Estimates, from a fitted model

Columns: ML-estimated volume per atom [Å³]; ML-estimated Debye temperature θ_D [kelvin]; ML-estimated point of fusion [K]
RbSm2AgSe4 (Cmcm) is 27.9 200 1448
Tl2Er3S6 is 25.4 210 1673
MgFe2 is 14.15 410 1360
ordered Cs1.5Li0.5O is 26.6 140 792
F5H6IN5O2S is 12.66 190 314
Ta2Li2P7HO24 is 13.18 400 1107
C7Te2N2Cl5 is 20.3 160 487
Fe25Se27Sr6 is 20.5 220 1273